Estimates, from a fitted model

Each compound, then its ML-estimated energy gap [eV]
Ba3Si0.01Ge0.99S5: 3.03
MnBiAsO$_{6}$: 2.04
O0.059V0.0463B0.8797Sn0.015 (space group Fd-3m): 1.66
ZnIn$_{2}$Rh$_{4}$S$_{10}$: 1.26
Rh$_{0.85}$Nd$_{0.15}$I$_{3}$ (space group C2/m): 1.16
Cs0.1Rb0.9Br: 6.87
KBi: 0.20
BaCo$_{2}$Te$_{5}$S$_{0.5}$O$_{13.5}$: 3.08
BaNd$_{2}$Te$_{4}$: 1.43
CoCuSe$_{2}$ (space group P$\bar{4}$2c): 0.28
LiNi$_{0.85}$Cd$_{0.15}$PO$_{4}$: 4.83
Si$_{0.9}$Ge$_{0.1}$O$_{2}$: 7.74
NAg2.36Li1.64VO3: 2.11
TlPr(PS3)2: 2.72
LiNi0.84Fe0.16AsO4: 3.55
Co0.19Zn0.81CN2: 3.67